# Estimates from a network trained on simulations for known or invented materials

LaRh(010)/Cu$_3$Al(100) interface
functional: ML-r2SCAN+rVV10
contact potential V$_c$: -2.1 eV

monoclinic AgRuO$_4$ (#14)
functional: ML-r2SCAN
energy difference from the first conduction band to the next with the same spin: 0.0 eV

Ti$_6$Ge$_5$(010)/Sr$_2$Ru$_3$O$_{10}$(100) interface
functional: ML-r2SCAN+rVV10
contact potential V$_c$: -0.2 eV

trigonal TlCaNpBr$_6$ (#163)
functional: ML-r2SCAN+rVV10
predicted smallest valence-to-conduction band separation at the same k-point: 2.1 eV

trigonal Pb$_2$(GaO$_3$)Cl (#150), at 300 K
functional: ML-r2SCAN
lattice thermal conductivity (k$_L$): 1.3 W/m·K

hexagonal VMo$_2$Pd$_6$Rh$_{15}$ (#187)
functional: ML-r2SCAN
ε″ (interband, 5 eV): 5.9

SrC8 (P6/mmm)
functional: ML-r2SCAN
width of the hyperbolic frequency range: 0.79 eV

Zn2CrTe4 (P-1)
functional: ML-r2SCAN
θ$_{Debye}$: 169 K

Ac3Ga2CeN6 (C2/m)
functional: ML-r2SCAN
net spin moment: 0.01 Bohr magnetons per atom

monoclinic Rb$_2$UNp$_2$S$_6$ (#12)
functional: ML-r2SCAN+rVV10
Ranganathan–Ostoja-Starzewski anisotropy index: 1.6

orthorhombic FeAl$_3$Si$_2$ (#60)
functional: ML-r2SCAN
DOS at the Fermi level: 0.26 per eV per atom

Sc2Ni3Si (P-3m1)
functional: ML-r2SCAN
reflectance dip wavelength: 497 nm